At the ML-DFT (r2SCAN) level, CdBe15S16 (cadmium beryllium sulfide) (I-42m, no. 121) shows a formation energy of -1.15 eV per atom.

At the ML-r²SCAN+U level, Ce7RhBr12 (cerium rhodium bromide) (R-3, no. 148) shows a formation energy of -1.89 eV per atom.

According to ML-r²SCAN+rVV10, Fr4Rb4AsP7Au16 (P-1) has a formation energy of -0.40 eV per atom.

According to ML-DFT (r2SCAN), CaScCuRhSe6 (P4/mmm, no. 123) has a formation energy of -0.97 eV per atom.